# Surrogate-model predictions (not calculations)

ML-r2SCAN+U gives a (100) slab of monoclinic Ca₂MnCo₂Si₃O₁₂(OH) (P2₁/m) a surface energy of 1.05 J m⁻².
ML-r²SCAN gives the (11-20) surface of Ca7La3AlZn7Si9 (P3m1) a work function φ of 3.56 eV.
ML-HSE06 + spin-orbit coupling gives the interface of AlP₀.₁₂₅As₀.₈₇₅ with GaAs, coherently strained to (001)-oriented Al₀.₅Ga₀.₅P (remark: this method failed a lab check) a band offset VBM(AlAs₀.₈₇₅P₀.₁₂₅) − VBM(GaAs) of -0.69 eV.
ML-r2SCAN with HSE06 band edges gives ScCo₂ on Ge(111) (remark: this method failed a lab check) an n-type barrier height of 0.38 eV.
ML-r²SCAN gives Mg3B4AsPt4Rh10 (P-31m) a free-carrier plasma frequency of 3.80 eV.
ML-r²SCAN gives hexagonal Li-Ba-Pd compound LiBa₂Pd (P6₃/mmc) an estimated energy band gap of 0.00 eV.
ML-r2SCAN+rVV10 gives a (001) slab of tetragonal bismuth tin chloride BiSn₂Cl₅ (I4/mcm) a surface energy of 0.19 J m⁻².
ML-r²SCAN gives CdCo2O4 (P-4m2) an isotope-pure κ_ph at T = 300 K, averaged over directions (BTE, r2SCAN) of 18.2 W/(m·K).
ML-r²SCAN predicts that monoclinic cesium lead fluoride Cs₃PbF₇ (Cm) has an effective mass of electrons of 1.19 mₑ.
ML-r2SCAN+rVV10 with HSE06 band edges gives I4/mmm BaO2(001) on Fd-3m ZnAl2O4(110) a band offset VBM(BaO₂) − VBM(ZnAl₂O₄) of 1.52 eV.
ML-r²SCAN gives a-TiWAl (atomic ratio Ti:W:Al = 63:23:14) (remark: a learned potential made the glass) an energy of formation ΔE_f of 0.04 eV atom⁻¹.
ML-r²SCAN gives Tl₃Ca deposited on a-HfO₂ (remark: a learned potential made the glass; this method failed a lab check) a Φ_m,eff of 3.38 eV.
ML-r²SCAN gives C14H24N6Rb2 (P-1) a high-frequency dielectric constant of 2.52.
ML-r2SCAN+U predicts that Rb5LiScMn3F17 (P-1) has an effective mass of electrons of 16.3 mₑ.
ML-r²SCAN gives monoclinic NaCuAsO₄ (P2₁/c) an effective mass of holes of 8.9 mₑ.
ML-r²SCAN predicts that ErPdAl (P-62m) has a free-carrier plasma frequency of 4.16 eV.
ML-r2SCAN with HSE06 band edges gives Pt₃In on InGaAs₂(001) (remark: this method failed a lab check) an n-type barrier height of 0.06 eV.
ML-r²SCAN predicts that trigonal strontium niobium oxide Sr₄Nb₂O₉ (P3̄c1) (remark: without LO-TO splitting) has a highest Γ-point phonon frequency of 749 1/cm.
ML-r2SCAN+rVV10 gives monoclinic SrBe(PO₄)F (P2₁/c) an estimated energy band gap of 6.84 eV.
ML-HSE predicts that the (100) surface of BaPd2O2 (I41/amd) (from the bulk band edges) has a VBM depth below vacuum of 4.48 eV.
ML-r²SCAN gives HfSi on AlN(0001̄) an interfacial energy per unit area (γ_int) of 2.31 J m⁻².
ML-HSE06 + spin-orbit coupling predicts that the interface of Ga₀.₀₆₂₅Al₀.₉₃₇₅As with Al₀.₁₂₅Ga₀.₈₇₅As₀.₈₇₅P₀.₁₂₅, coherently strained to (110)-oriented Si₀.₇₅Ge₀.₂₅ (remark: this method failed a lab check) has a band offset VBM(Al₀.₉₃₇₅Ga₀.₀₆₂₅As) − VBM(Al₀.₁₂₅Ga₀.₈₇₅As₀.₈₇₅P₀.₁₂₅) of -0.40 eV.
ML-r²SCAN gives a (331) slab of cubic ScNb₆Ni₂Sn₄Pt₃ (Fm3̄m) a work function φ of 4.15 eV.
ML-r²SCAN gives a (110) slab of cubic lanthanum indium telluride La₂InTe (Fm3̄m) a work function φ of 3.19 eV.
ML-r²SCAN gives monoclinic holmium rhodium carbide Ho₈Rh₅C₁₂ (C2/m) a rigidity modulus of 65 GPa.
ML-r²SCAN gives largely disordered CaTi deposited on a-HfO₂, interfacial oxygen 4.5 nm⁻² (remark: a learned potential made the glass) a W_sep (unrelaxed) of 3.61 J m⁻².
ML-r²SCAN predicts that non-crystalline Ta–La–Ge–O (16.1 at.% Ta, 13.5 at.% La, 3.3 at.% Ge and 67.1 at.% O) (remark: a learned potential made the glass) has a static dielectric constant of 19.4.
ML-r2SCAN+U predicts that the (Cd_Cs + Cs_Cd) defect complex in monoclinic cesium cadmium oxide Cs₂Cd₂O₃ (P2₁/c) (charge: 0) has an E_f (close antisite pair) of 1.65 eV.
ML-r2SCAN+rVV10 with HSE06 band edges gives Sn(100)/1L GaTe (remark: this method failed a lab check) an n-type barrier height of 0.64 eV.
ML-r²SCAN gives non-crystalline Hf–Al–Si–O (16.5 at.% Hf, 10.2 at.% Al, 8.4 at.% Si and 65 at.% O) (remark: a learned potential made the glass) a static dielectric constant of 11.5.
ML-GGA-PBEsol gives tetragonal Sc₂Ga₂Co₆Ni₃Pt₃ (P4/mmm) a room-temperature resistivity of 22.2 μΩ cm.
ML-r2SCAN with HSE06 band edges predicts that a niobium-for-molybdenum substitution in tetragonal BaMo₄O₈(PO₄)₂ (I4̄2m) (remark: further charges may be stable) has a charge-state transition level (0/-) referenced to the VBM of 2.33 eV.